# Predictions of a model fitted to DFT for possibly hypothetical materials

[ML-r²SCAN] Ba2UO2(PO4)2 (P-1), (1-12) surface: surface formation energy = 0.44 J/m2